A fitted model's guesses (not calculations):

Crystal, Space group, Theory, Remark, ω_max(Γ) [cm^-1]
monoclinic FrPdTe, C2/m, ML-r2SCAN, without LO-TO splitting, 203